Approximate values from a learned model for real and hypothetical materials:

When YVPd4Al2 (R-3m) is calculated with ML-r²SCAN, the bulk modulus is 127 GPa.

We ran ML-r²SCAN on SrMnPN (P4/nmm) and found that its bulk modulus is 76 GPa.

We ran ML-GGA-PBEsol on Ga2MoAs2P2 (P3m1) and found that its bulk modulus is 94 GPa.

When intermetallic Hf5Rh2Al4 (Pbam) is calculated with ML-r²SCAN, the bulk modulus is 141 GPa.

When intermetallic Ta5Ru6Co (Immm) is calculated with ML-r²SCAN, the bulk modulus is 266 GPa.

We ran ML-r²SCAN on intermetallic LaAlCu2 (Cmcm) and found that its bulk modulus is 78 GPa.

When Y16Co2Sb19Pd15 (F-43m) is calculated with ML-r²SCAN+rVV10, the bulk modulus is 97 GPa.

When V2RhPt5 (Amm2) is calculated with ML-r²SCAN, the bulk modulus is 258 GPa.

When intermetallic Sc6Cu2Zn (Immm) is calculated with ML-r²SCAN, the bulk modulus is 73 GPa.

When intermetallic Sc3Ir4Zn (P4/mmm) is calculated with ML-GGA-PBEsol, the bulk modulus is 194 GPa.

When La2P2WAuO3 (C2/m) is calculated with ML-r²SCAN, the bulk modulus is 106 GPa.

When NbNi3Pd2 (Cmmm) is calculated with ML-r²SCAN, the bulk modulus is 211 GPa.

We ran ML-r²SCAN on Rb3Y2ScSe3S3 (Cm) and found that its bulk modulus is 43.0 GPa.

When ZrTaNb4V2C5 (C2/m) is calculated with ML-r²SCAN, the bulk modulus is 230 GPa.

When intermetallic Cr6NiRh5 (Immm) is calculated with ML-r²SCAN, the bulk modulus is 179 GPa.

We ran ML-r²SCAN on Co21Ni4Ir4Rh3 (P-6m2) and found that its bulk modulus is 231 GPa.

When AlGaGe2Mo8C4 (P-6m2) is calculated with ML-r²SCAN, the bulk modulus is 226 GPa.

When intermetallic HoNi8Pt2 (R3m) is calculated with ML-r²SCAN, the bulk modulus is 189 GPa.

We ran ML-r²SCAN on NaAlSiSe4 (P-3m1) and found that its bulk modulus is 21.5 GPa.

We ran ML-r²SCAN on Sc6AsS3 (P21/m) and found that its bulk modulus is 87 GPa.

When NaSiBe (P63mc) is calculated with ML-r²SCAN, the bulk modulus is 51.6 GPa.

We ran ML-r²SCAN on intermetallic VSn3Be2 (P-3m1) and found that its bulk modulus is 73 GPa.

We ran ML-r²SCAN on SrGaN (strontium gallium nitride) (P4/nmm) and found that its bulk modulus is 68 GPa.

When V5B4Pd5C2O24 (P21) is calculated with ML-r²SCAN+U, the bulk modulus is 155 GPa.

When ordered Al3Zn0.5Cd1.5Se (C2) is calculated with ML-r²SCAN, the bulk modulus is 60 GPa.

When AlTl6Te4H7 (P-1) is calculated with ML-r²SCAN, the bulk modulus is 13.0 GPa.

When intermetallic PdIr6Zn2 (I4/mmm) is calculated with ML-r²SCAN, the bulk modulus is 278 GPa.

When La2Cu3GaSi4 (P-4m2) is calculated with ML-r²SCAN, the bulk modulus is 105 GPa.

When MgSc2HfN4 (magnesium scandium hafnium nitride) (P2/m) is calculated with ML-r²SCAN, the bulk modulus is 207 GPa.

When Sr2Fe22WO42 (strontium iron tungsten oxide) (P4/nmm) is calculated with ML-r²SCAN, the bulk modulus is 183 GPa.

We ran ML-r²SCAN+rVV10 on RaLi7At2I7 (F-43m) and found that its bulk modulus is 15.8 GPa.

When Ba3NaSrP3 (barium sodium strontium phosphide) (Pmm2) is calculated with ML-r²SCAN, the bulk modulus is 33.8 GPa.